Machine-learning estimates, not calculations

At the surrogate r2SCAN+rVV10 level, Fm-3m K2SnCl6(110) on Cmc21 BaZnF4(010) shows an interfacial work of separation of 0.21 J/m2.
At the surrogate r2SCAN+rVV10 level, a film of cubic BeS(110) on cuprite Cu₂O(110) shows an interfacial work of separation of 1.2 J/m2.
At the surrogate r2SCAN+rVV10 level, I4/mmm WSi2(110) on Fd-3m MgAl2O4(111) (remark: this method failed a lab check: work of separation) shows an interfacial work of separation of 2.26 J/m2.
According to surrogate r2SCAN+rVV10, a film of orthorhombic LaRh(010) on tetragonal BaCu₂O₂(001) (remark: this method failed a lab check: work of separation) has an interfacial work of separation of 2.17 J/m2.
At the surrogate r2SCAN+rVV10 level, Fe(110) on Sc-ended ScB2(11−21) (aluminium diboride structure) (remark: this method has passed no lab check, and failed one on pairs that react) shows an interfacial work of separation of 3.39 J/m2.
According to surrogate r2SCAN+rVV10, P4/nmm BiOF(001) on Fm-3m NdN(100) has an interfacial work of separation of 1.3 J/m2.
At the surrogate r2SCAN+rVV10 level, a film of orthorhombic TiSi(110) on bcc Cs(110) shows an interfacial work of separation of 0.85 J/m2.
According to surrogate r2SCAN+rVV10, a film of cubic LaPb₃(100) on cubic C(110) (remark: this method failed a lab check: work of separation) has an interfacial work of separation of 2.92 J/m2.